crystal & functional & remark & conduction offset (film less substrate) [eV] \\
\hline
hexagonal BaAgP (0001)/hexagonal GaN (0001)A & ML-r2SCAN+rVV10 with HSE06 band edges & - & -0.2 \\
R-3c NdAlO3(11-20) on I-42d CuGaSe2(110) & ML-r2SCAN+rVV10 with HSE06 band edges & 4f levels left out & 0.9 \\
tetragonal Cu$_2$S (100)/C-type Gd$_2$O$_3$ (110) & ML-r2SCAN+rVV10 with HSE06 band edges & 4f levels left out & -1.8 \\
R-3m CuInO2(11-20) on P63/mmc MoSe2(0001) & ML-r2SCAN+rVV10 with HSE06 band edges & - & 0.5 \\
orthorhombic perovskite BaTiO$_3$ (100)/rhombohedral Sb$_2$TeSe$_2$ (0001) & ML-r2SCAN+rVV10 with HSE06 band edges & - & 1.2 \\
SiO$_2$ (100) (P4$_1$2$_1$2)/cubic SrTe (100) & ML-r2SCAN+rVV10 with HSE06 band edges & - & 1.7 \\
tetragonal AlGaAs$_2$ (112) [zincblende (110)]/corundum-type Cr$_2$O$_3$ (0001) & ML-r2SCAN+rVV10 with HSE06 band edges & - & -0.9 \\
Fm-3m BaF2(110) on F-43m GaAs(100) & ML-r2SCAN+rVV10 with HSE06 band edges & - & 1.9 \\
F-43m ErAuSn(110) on P-3m1 Nd2O2Se(01-11) & ML-r2SCAN+rVV10 with HSE06 band edges & 4f levels left out & -0.8 \\
I4/mmm Na2HgO2(110) on F-43m TiCoSb(110) & ML-r2SCAN+rVV10 with HSE06 band edges & - & -0.6 \\
tetragonal BaZrN$_2$ (001)/kesterite-type Cu$_2$ZnSnS$_4$ (001) & ML-r2SCAN+rVV10 with HSE06 band edges & - & 0.8 \\
I4/mmm K2MgH4(001) on Fm-3m MgO(100) & ML-r2SCAN+rVV10 with HSE06 band edges & - & -1.2 \\
cubic LiCl (100)/rhombohedral InF$_3$ (10$\bar{1}$4), coincidence cell 2 & ML-r2SCAN+rVV10 with HSE06 band edges & - & 4.1 \\
P4mm BaTiO3(210) on Fd-3m Lu2Ti2O7(100) & ML-r2SCAN+rVV10 with HSE06 band edges & - & -0.5 \\
Pm-3m TlCl(110) on R-3c TeO3(01-12) & ML-r2SCAN+rVV10 with HSE06 band edges & - & 1.7 \\
hexagonal K$_3$Bi (10$\bar{1}$0)/orthorhombic PbO (100) & ML-r2SCAN+rVV10 with HSE06 band edges & - & -0.2 \\
cubic CdTe (110)/tetragonal ZnSnAs$_2$ (100), coincidence cell 2 & ML-r2SCAN+rVV10 with HSE06 band edges & - & 0.2 \\
P2/c GdTaO4(010) on I4/mcm TlInSe2(100) & ML-r2SCAN+rVV10 with HSE06 band edges & 4f levels left out & 1.7 \\
Fm-3m SnTe(110) on Immm LiC(101) & ML-r2SCAN+rVV10 with HSE06 band edges & - & -1.4 \\
cubic CdSe (110)/cubic Rb$_2$S (110) & ML-r2SCAN+rVV10 with HSE06 band edges & - & -1.4 \\
P-3m1 CaMg2As2(10-11) on Pm-3m KMgF3(110) & ML-r2SCAN+rVV10 with HSE06 band edges & - & -1.0 \\
P4/nmm ThOSe(001) on I41/amd CaCrO4(100) & ML-r2SCAN+rVV10 with HSE06 band edges & - & 0.4 \\
LiCoO2(10-14)/ZnGa2O4(111) interface & ML-r2SCAN+rVV10 with HSE06 band edges & - & 0.4 \\
tetragonal Ca$_4$Sb$_2$O (001)/monoclinic ZnSiO$_3$ (100) & ML-r2SCAN+rVV10 with HSE06 band edges & - & 0.0 \\
double perovskite Ca$_3$WO$_6$ (10$\bar{1}$)/cubic Si (100), coincidence cell 2 & ML-r2SCAN+rVV10 with HSE06 band edges & - & -0.1 \\
cubic NaBr (100)/SiO$_2$ (101) (P4$_1$2$_1$2) & ML-r2SCAN+rVV10 with HSE06 band edges & - & -0.2 \\
rhombohedral GeTe (11$\bar{2}$0)/TiO$_2$ (112) (I4$_1$/amd) & ML-r2SCAN+rVV10 with HSE06 band edges & - & 0.5 \\
cubic LiBr (100)/orthorhombic La$_3$TaO$_7$ (100), coincidence cell 3 & ML-r2SCAN+rVV10 with HSE06 band edges & - & 1.1 \\
rhombohedral KNdTe$_2$ (10$\bar{1}$1)/rhombohedral LaCuO$_2$ (01$\bar{1}$2) & ML-r2SCAN+rVV10 with HSE06 band edges & 4f levels left out & -0.9 \\
wurtzite-derived Zn$_2$PN$_3$ (100)/rhombohedral Sr$_3$P$_2$O$_8$ (01$\bar{1}$2) & ML-r2SCAN+rVV10 with HSE06 band edges & - & -1.2 \\
F-43m NbRuSb(110) on Pm-3m KZnF3(110) & ML-r2SCAN+rVV10 with HSE06 band edges & - & -1.3 \\
orthorhombic CaTiO$_3$ (010)/orthorhombic GeS (001) & ML-r2SCAN+rVV10 with HSE06 band edges & - & -0.4 \\